Estimated by a model fitted to DFT

* zinc-blende InP (space group F-43m), C on P's site next to interstitial vanadium (V, which isn't a vacancy): ML-HSE06 hybrid DFT Eb for C_P[−] + vanadium_i[+] → (C_P-vanadium_i)[0] (positive means attraction) 0.77 eV